Task: estimate the ML-HSE06 result for an O-on-S substitution in PbSeS (space group P3m1) (remark: further charges may be stable).
Answer: transition level above valence band (0/-1) 0.9 eV